Approximate values from a learned model for possibly hypothetical materials (not calculations).

Calculations on NiW2Re2O12 (Fmmm) with ML-r2SCAN meta-GGA yield a bulk modulus B0 of 231 GPa.